ML estimates (not simulated directly)

According to ML-r²SCAN with HSE06's shift, glassy silicon lanthanum zirconium oxide (La/(Si+La+Zr) = 0.29, Zr/(Si+La+Zr) = 0.24) (remark: a learned potential made the glass; this method failed a lab check) has an estimated Tauc gap of 5.79 eV.